Surrogate-model predictions (not calculations).

We ran ML-r²SCAN on triclinic ScRe7F31 in #2 and found that its direction-averaged coefficient of linear thermal expansion (CLTE) at 300 K is 16.1 ×10⁻⁶ K⁻¹.